Predictions of a model fitted to DFT (not calculations):

## a-Ga2O3-In2O3-WO3 (molar ratio 73.3:17.1:9.5)
ML-DFT-r2SCAN results
remark: a learned potential made the glass
static k value: 12

## Ca2Pt3AlSi4 [P-4m2]
ML-DFT-r2SCAN results
G: 45 GPa